Machine-learning estimates, not calculations

Q: What does ML-r²SCAN give for Be migration by the interstitial mechanism in Cu2O [Pn-3m] (cuprite, charge 0)?
A: The migration barrier is 0.78 eV.

Task: estimate the ML-estimated HSE06 result for a Zr antisite on the O site complexed with a Ca-for-Zr substitution ($\mathrm{Zr_{O}}$–$\mathrm{Ca_{Zr}}$) in monoclinic O$_{2}$Zr.
Answer: E$_{b}$ (positive means attraction) for $\mathrm{Ca_{Zr}}^{-2}$ + $\mathrm{Zr_{O}}^{+2}$ ⇌ ($\mathrm{Ca_{Zr}}$–$\mathrm{Zr_{O}}$)$^{0}$ 1.62 eV

Task: estimate the estimated HSE06 result for an Y-for-C substitution complexed with a Te-for-C substitution ($\mathrm{Y_{C}}$–$\mathrm{Te_{C}}$) in 4H-CSi (remark: shallow levels aren't counted).
Answer: transition level (+4/+3) above E$_{v}$ 0.02 eV

Q: What does estimated HSE06 give for Sn on Al's site next to interstitial K in wurtzite AlN [P63mc] (remark: shallow levels aren't counted)?
A: The acceptor level (0/-1) below E$_{c}$ is 0.15 eV.

Task: estimate the ML-HSE06 result for an Y-for-Ga substitution complexed with a Mo-for-Ga substitution ($\mathrm{Y_{Ga}}$–$\mathrm{Mo_{Ga}}$) in monoclinic Ga$_{2}$O$_{3}$ (remark: shallow levels aren't counted).
Answer: triple donor level (+3/+2) above E$_{v}$ 1.35 eV

Task: estimate the surrogate HSE06 result for In on Al's site next to Zr on Al's site in alpha-Al2O3 [R-3c].
Answer: E$_{b}$ (positive means attraction) for $\mathrm{In_{Al}}^{0}$ + $\mathrm{Zr_{Al}}^{+1}$ ⇌ ($\mathrm{In_{Al}}$–$\mathrm{Zr_{Al}}$)$^{+1}$ 0.09 eV

Task: estimate the ML-estimated HSE06 result for a Ti-for-Si substitution complexed with a N-for-O substitution ($\mathrm{Ti_{Si}}$–$\mathrm{N_{O}}$) in zircon-type HfO$_{4}$Si (remark: shallow levels aren't counted).
Answer: acceptor level (0/-1) above E$_{v}$ 2.6 eV

Q: What does surrogate HSE06 give for a Re-for-Hf substitution complexed with a Ba-for-Hf substitution ($\mathrm{Re_{Hf}}$–$\mathrm{Ba_{Hf}}$) in m-HfO$_{2}$ (remark: shallow levels aren't counted)?
A: The triple acceptor level (-2/-3) above E$_{v}$ is 5.28 eV.

Task: estimate the ML-estimated HSE06 result for a Li interstitial complexed with a native As interstitial ($\mathrm{Li_{i}}$–$\mathrm{As_{i}}$) in AsGa.
Answer: E$_{b}$ (positive means attraction) for E$_{F}$ at the VBM -0.14 eV

Task: estimate the surrogate HSE06 result for a C interstitial complexed with a S-for-O substitution ($\mathrm{C_{i}}$–$\mathrm{S_{O}}$) in MgO (remark: shallow levels aren't counted).
Answer: transition level (+4/+2) above E$_{v}$ 1.62 eV

Task: estimate the ML-predicted HSE06 result for Cd on La's site next to Li on La's site in hexagonal La2O3 [P-3m1] (remark: shallow levels aren't counted).
Answer: transition level (-1/-3) above E$_{v}$ 1.54 eV

Q: What does estimated HSE06 give for vacancy-assisted diffusion of substitutional S on Se sites in SeZn (net charge 0)?
A: The migration barrier is 2.28 eV.

Q: What does surrogate HSE06 give for interstitial H next to interstitial Ni in rutile TiO2 [P42/mnm] (remark: shallow levels aren't counted)?
A: The donor level (+1/0) above E$_{v}$ is 3.25 eV.

Q: What does ML-HSE06 give for a Ba-for-In substitution complexed with a B-for-In substitution ($\mathrm{Ba_{In}}$–$\mathrm{B_{In}}$) in InP (remark: shallow levels aren't counted)?
A: The acceptor level (0/-1) above E$_{v}$ is 0.45 eV.

Task: estimate the estimated HSE06 result for a Sc-for-Sr substitution complexed with a Hf-for-Sr substitution ($\mathrm{Sc_{Sr}}$–$\mathrm{Hf_{Sr}}$) in tetragonal O$_{3}$SrTi [I4/mcm, #140].
Answer: E$_{b}$ (positive means attraction) for neutral pair from neutral constituents -0.04 eV

Q: What does estimated HSE06 give for a Be interstitial complexed with a F-for-S substitution ($\mathrm{Be_{i}}$–$\mathrm{F_{S}}$) in 2H-S$_{2}$W?
A: The E$_{b}$ (positive means attraction) for $\mathrm{F_{S}}^{0}$ + $\mathrm{Be_{i}}^{+1}$ ⇌ ($\mathrm{F_{S}}$–$\mathrm{Be_{i}}$)$^{+1}$ is 1.33 eV.

Task: estimate the estimated r²SCAN result for Br migration by the interstitial mechanism in Y3Al5O12 [Ia-3d] (garnet, charge +1).
Answer: migration barrier 1.08 eV

Task: estimate the ML-predicted HSE06 result for a Cr interstitial complexed with a N-for-O substitution ($\mathrm{Cr_{i}}$–$\mathrm{N_{O}}$) in O$_{4}$SiZr [I4$_{1}$/amd, #141].
Answer: E$_{b}$ (positive means attraction) for $\mathrm{N_{O}}^{-1}$ + $\mathrm{Cr_{i}}^{0}$ ⇌ ($\mathrm{N_{O}}$–$\mathrm{Cr_{i}}$)$^{-1}$ 0.5 eV

Q: What does ML-estimated HSE06 give for O on Ge's site next to interstitial F in diamond-cubic Ge [Fd-3m] (remark: shallow levels aren't counted)?
A: The transition level (+1/-1) above E$_{v}$ is 0.63 eV.

Q: What does ML-predicted HSE06 give for a Na interstitial complexed with a missing N atom ($\mathrm{Na_{i}}$–$\mathrm{v_{N}}$) in GaN (remark: shallow levels aren't counted)?
A: The double donor level (+2/+1) above E$_{v}$ is 2.4 eV.

Q: What does ML-predicted HSE06 give for a La-for-Sn substitution complexed with a C-for-O substitution ($\mathrm{La_{Sn}}$–$\mathrm{C_{O}}$) in rutile O$_{2}$Sn [P4$_{2}$/mnm, #136]?
A: The E$_{b}$ (positive means attraction) for $\mathrm{C_{O}}^{+4}$ + $\mathrm{La_{Sn}}^{-1}$ ⇌ ($\mathrm{C_{O}}$–$\mathrm{La_{Sn}}$)$^{+3}$ is 2.46 eV.

Task: estimate the surrogate HSE06 result for a Ga antisite on the Zn site complexed with a Ba-for-Ga substitution ($\mathrm{Ga_{Zn}}$–$\mathrm{Ba_{Ga}}$) in GaInO$_{4}$Zn [P2/m, #10] (alloy with ordered site occupancy).
Answer: E$_{b}$ (positive means attraction) for neutral pair from neutral constituents 2.33 eV

Q: What does estimated HSE06 give for Ag on In's site next to Ca on In's site in bixbyite In2O3 [Ia-3] (remark: shallow levels aren't counted)?
A: The donor level (+1/0) above E$_{v}$ is 0.53 eV.

Q: What does ML-predicted HSE06 give for a native O interstitial complexed with a Sc-for-Hf substitution ($\mathrm{O_{i}}$–$\mathrm{Sc_{Hf}}$) in HfO$_{4}$Zr [Pc, #7] (alloy with ordered site occupancy)?
A: The E$_{b}$ (positive means attraction) for $\mathrm{Sc_{Hf}}^{-1}$ + $\mathrm{O_{i}}^{-2}$ ⇌ ($\mathrm{Sc_{Hf}}$–$\mathrm{O_{i}}$)$^{-3}$ is -0.04 eV.